crystalline SiZrC$_2$/a-HfSiO$_4$ interface, with 4.5 interfacial O atoms per nm² by ML-DFT (r2SCAN) (remark: a learned potential made the glass) -> unrelaxed work of separation 2.0 J/m²
largely disordered BaLa/a-Al$_2$O$_3$ interface by ML-DFT (r2SCAN) (remark: a learned potential made the glass) -> unrelaxed work of separation 3.1 J/m²
TcY/a-Al$_2$O$_3$ interface by ML-DFT (r2SCAN) (remark: a learned potential made the glass) -> unrelaxed work of separation 3.0 J/m²
largely disordered Nb$_3$Pt/a-Al$_2$O$_3$ interface by ML-DFT (r2SCAN) (remark: a learned potential made the glass) -> unrelaxed work of separation 3.1 J/m²